README: all listed values are machine-learned estimates of what the stated method would give and should not be cited as calculations or measurements. Some random noise has been added.

Result for the complex formed by a F interstitial defect and a W interstitial defect in diamond-cubic Ge, ML-DFT-HSE06 level, E$_{bind}$ (isolated defects minus complex) for neutral pair from neutral constituents: about 0.8 eV.
As for the Bi (0001)/Al-terminated Nb2AlC (0001) (211 MAX type) interface after the addition of 2.4e14 C atoms per square centimetre (remark: not checked against measurements), the work of separation with ML-DFT-r2SCAN comes out at 0.36 J/m^2.
Turning to interstitial Cu next to interstitial Ru in zinc-blende CdTe (F-43m), the ML-DFT-HSE06 complex binding energy for neutral defects (> 0 is attractive) amounts to 0.9 eV.
In the ML-DFT-HSE06 description of a Pt interstitial adjacent to a vanadium interstitial in beta-gallium(III) oxide (C2/m), the binding energy (positive if they attract) (between neutral defects) is 1.0 eV.
The interfacial segregation energy for one S atom in an interstitial position at the interface that Si (001) forms with Ni2Ga3 (remark: an idealized interface), according to ML-DFT-r2SCAN, is -1.6 eV.
